Values estimated by a neural network for possibly hypothetical materials (not simulated directly):

Q: What does ML-HSE06 hybrid DFT give for K6Na2Ag4Ge3Br18 (C2/m, monoclinic)?
A: The predicted band gap is 2.67 eV.

Q: What does ML-HSE06 with spin–orbit coupling give for an InxGa1−xP (x = 0.5625)/In0.625Ga0.375As0.5P0.5 heterostructure, strained to GaSb (001) (remark: this method failed a lab check)?
A: The conduction-band offset (In0.625Ga0.375As0.5P0.5 minus In0.5625Ga0.4375P) is -0.21 eV.

Task: estimate the ML-r2SCAN+rVV10 result for Ti/Gd site exchange in Gd3Ti4SbO14 (P21, monoclinic) (charge: 0).
Answer: ΔE for site exchange of a nearby atom pair 1.72 eV

Q: What does ML-r2SCAN+rVV10 give for the neutral arsenic vacancy in Ba3As2S6 (I-4, tetragonal) (As-rich)?
A: The ΔEf is 1.84 eV.

Task: estimate the ML-r2SCAN meta-GGA result for TaNbBi2O10 (P21/m).
Answer: high-frequency dielectric constant ε∞ 5.83

Task: estimate the ML-r2SCAN meta-GGA result for K2TeO3 (P-3).
Answer: hole effective mass mp* 3.9 m₀

Task: estimate the ML-r2SCAN meta-GGA result for Sr and Y on each other's sites in Sr2YRuO6 (P21/c) (charge: 0).
Answer: ΔE for site exchange of a nearby atom pair 1.56 eV

Task: estimate the ML-RPBE result for TiRu2(114) (I4/mmm, tetragonal).
Answer: Ead of O using RPBE -1.40 eV

Task: estimate the ML-HSE06 with spin–orbit coupling result for a Ge1−xSnx (x = 0.125)/Si0.875Ge0.0625Sn0.0625 heterostructure, strained to Ge (110) (remark: this method failed a lab check).
Answer: valence-band offset (Ge0.875Sn0.125 minus Si0.875Ge0.0625Sn0.0625) 0.71 eV

Task: estimate the ML-r2SCAN+rVV10 result for CsLiSnCl6 (P312, trigonal).
Answer: electron effective mass m* 1.52 m₀

Q: What does ML-r2SCAN+rVV10 with HSE06 band edges give for the YSi2 (10-11) (P6/mmm)/AgScO2 (01-12) (R-3m) interface (remark: this method failed a lab check)?
A: The n-type barrier height is 0.95 eV.

Task: estimate the ML-r2SCAN+rVV10 result for Ga2Sn2O3 (P-1, triclinic).
Answer: bulk elastic modulus 56 GPa

Task: estimate the ML-r2SCAN+rVV10 result for an Os (0001) coating on corundum-type Ga2O3 (0001) (remark: this method failed a lab check).
Answer: ideal work of separation 1.38 J m-2

Task: estimate the ML-r2SCAN+rVV10 with HSE06 band edges result for the Tl (0001)/ML InSe contact (remark: this method failed a lab check).
Answer: n-type barrier height 0.04 eV

Q: What does ML-r2SCAN meta-GGA give for InGaAs2 (110) contacted by IrO2?
A: The interface energy E_int is -1.74 J m-2.

Task: estimate the ML-r2SCAN+U result for Mg/Sc site exchange in MgScAlO4 (Imma, orthorhombic) (charge: 0).
Answer: ΔE for site exchange of a nearby atom pair 0.30 eV

Q: What does ML-HSE06 hybrid DFT give for the oxygen vacancy in NH4Ni(HCO2)3 (P63, hexagonal) (remark: further charges may be stable)?
A: The (+/0) level relative to the valence band maximum is 1.82 eV.

Task: estimate the ML-HSE06 with spin–orbit coupling result for an In0.25Al0.5625Ga0.1875N/AlxGa1−xN (x = 0.5625) heterostructure, strained to Mg0.3125Zn0.6875O (10−10) (remark: this method failed a lab check).
Answer: valence-band offset (In0.25Al0.5625Ga0.1875N minus Al0.5625Ga0.4375N) 0.11 eV

Task: estimate the ML-r2SCAN meta-GGA result for CaLaLuZrO6 (Pc, monoclinic).
Answer: shear modulus of elasticity 77 GPa

Q: What does ML-r2SCAN+rVV10 with HSE06 band edges give for a Bi (0001) coating on Sr-ended SrZrO3 (010)?
A: The n-type barrier height is 3.04 eV.

Task: estimate the ML-r2SCAN meta-GGA result for InAs (001) contacted by LaIr2.
Answer: interface energy E_int 0.11 J m-2

Q: What does ML-r2SCAN meta-GGA give for Ba2LaPt(111) (P4/nmm, tetragonal)?
A: The surface energy is 0.41 J m-2.

Task: estimate the ML-r2SCAN meta-GGA result for HfMnNb2 (Pmm2, orthorhombic).
Answer: predicted band gap 0.00 eV

Q: What does ML-r2SCAN+rVV10 with HSE06 band edges give for the CuAl (11-2) (C2/m)/In4Sn3O12 (001) (P-1) interface (remark: this method failed a lab check)?
A: The n-type barrier height is -0.55 eV.